Surrogate-model predictions

4H-SiC, substitutional Na on the Si sublattice next to substitutional S on the Si sublattice / estimated HSE06 (remark: shallow levels aren't counted) / ε(+2/+1) referenced to the valence band edge: 0.01 eV